Estimated by a model fitted to DFT

[estimated r2SCAN+rVV10] Ce(001) on MoC(10−11) (tungsten carbide structure) (remark: this method has passed no lab check, and failed one on pairs that react): W_sep = 3.48 J/m2